Machine-learning estimates, not calculations

compound; functional; remark; work per unit area to separate the interface into two free surfaces [J/m2]
B2 YAg(110) on trigonal ZrS₂(0001); estimated r2SCAN+rVV10; this method failed a lab check: work of separation; 1.76
P6/mmm NbAu2(10-10) on P63/mmc ScTe(10-11); estimated r2SCAN+rVV10; -; 2.6
cubic BP(110) on monoclinic HfSe₃(001); estimated r2SCAN+rVV10; -; 0.24
cubic FeCo(110) on cubic Si(110); estimated r2SCAN+rVV10; this method failed a lab check: work of separation; 3.7